ML-r²SCAN predicts that LaMg$_{3}$Cu$_{8}$ (R3m, rhombohedral) has a plasma energy ħω_p of 3.95 eV.